{"formula": "VGe2/BAs (001) Schottky junction", "xc": "ML-DFT (r2SCAN)", "interface energy [J/m²]": 1.20}
{"formula": "Ti3Pd5/AlP (110) Schottky junction", "xc": "ML-DFT (r2SCAN)", "interface energy [J/m²]": 0.48}
{"formula": "Ti2Ga on BeTe(110)", "xc": "ML-DFT (r2SCAN)", "interface energy [J/m²]": 0.69}
{"formula": "Ni/Si (100) Schottky junction, with H segregated at the interface", "xc": "ML-DFT (r2SCAN)", "interface energy [J/m²]": -1.05}
{"formula": "VH2/N-terminated diamond (100) Schottky junction", "xc": "ML-DFT (r2SCAN)", "interface energy [J/m²]": 2.24}
{"formula": "LaC2/Si (100) Schottky junction", "xc": "ML-DFT (r2SCAN)", "interface energy [J/m²]": 0.17}
{"formula": "Er3Si5/GaSb (100) Schottky junction", "xc": "ML-DFT (r2SCAN)", "interface energy [J/m²]": 0.33}
{"formula": "ZrZn on CdZnTe2(001)", "xc": "ML-DFT (r2SCAN)", "interface energy [J/m²]": 0.33}
{"formula": "Ta2Co/SiGe (110) Schottky junction", "xc": "ML-DFT (r2SCAN)", "interface energy [J/m²]": 0.55}
{"formula": "Ti/GaP (100) Schottky junction", "xc": "ML-DFT (r2SCAN)", "interface energy [J/m²]": -1.68}
{"formula": "HfAl3 on GaSb(110)", "xc": "ML-DFT (r2SCAN)", "interface energy [J/m²]": 1.10}
{"formula": "Zr2Cu/3C-SiC (100) Schottky junction", "xc": "ML-DFT (r2SCAN)", "interface energy [J/m²]": 1.14}
{"formula": "PtSn2/InAlAs2 (110) Schottky junction", "xc": "ML-DFT (r2SCAN)", "interface energy [J/m²]": 0.71}
{"formula": "Rh2Si/BP (001) Schottky junction", "xc": "ML-DFT (r2SCAN)", "interface energy [J/m²]": 1.21}
{"formula": "Nb5Te4/ZnO (0001) Schottky junction", "xc": "ML-DFT (r2SCAN)", "interface energy [J/m²]": -0.43}
{"formula": "ZrRuSi on N-terminated diamond(110)", "xc": "ML-DFT (r2SCAN)", "interface energy [J/m²]": 4.93}
{"formula": "SrVO3/Si (111) Schottky junction, with Be segregated at the interface", "xc": "ML-DFT (r2SCAN)", "interface energy [J/m²]": -1.66}
{"formula": "YRh2/AlGaN2 (000-1) Schottky junction", "xc": "ML-DFT (r2SCAN)", "interface energy [J/m²]": 1.12}
{"formula": "Ti2Pd on SiGe(110)", "xc": "ML-DFT (r2SCAN)", "interface energy [J/m²]": 0.14}
{"formula": "Ni5Ga3/Ga2AsSb (001) Schottky junction", "xc": "ML-DFT (r2SCAN)", "interface energy [J/m²]": 0.91}
{"formula": "YIr2/GaSb (110) Schottky junction", "xc": "ML-DFT (r2SCAN)", "interface energy [J/m²]": 0.41}
{"formula": "CoPt/GaP (110) Schottky junction", "xc": "ML-DFT (r2SCAN)", "interface energy [J/m²]": 0.53}
{"formula": "ScSn2 on InAlAs2(001)", "xc": "ML-DFT (r2SCAN)", "interface energy [J/m²]": -0.04}
{"formula": "NbRh/AlGaN2 (0001) Schottky junction", "xc": "ML-DFT (r2SCAN)", "interface energy [J/m²]": 0.65}
{"formula": "Ni2P/AlGaSb2 (110) Schottky junction", "xc": "ML-DFT (r2SCAN)", "interface energy [J/m²]": 0.63}
{"formula": "Sc5Sn3/Ga2AsSb (001) Schottky junction", "xc": "ML-DFT (r2SCAN)", "interface energy [J/m²]": -0.57}
{"formula": "Yb3Si5/H-terminated diamond (100) Schottky junction", "xc": "ML-DFT (r2SCAN)", "interface energy [J/m²]": 1.65}
{"formula": "ZrPt3 on ZnSe(110)", "xc": "ML-DFT (r2SCAN)", "interface energy [J/m²]": 1.22}
{"formula": "V3B2 on Ga2AsP(110)", "xc": "ML-DFT (r2SCAN)", "interface energy [J/m²]": 1.39}
{"formula": "TiGe2 on β-Ga2O3(001)", "xc": "ML-DFT (r2SCAN)", "interface energy [J/m²]": -0.57}
{"formula": "Zr3Au/GaAs (100) Schottky junction", "xc": "ML-DFT (r2SCAN)", "interface energy [J/m²]": -0.54}
{"formula": "In/BAs (001) Schottky junction", "xc": "ML-DFT (r2SCAN)", "interface energy [J/m²]": 0.31}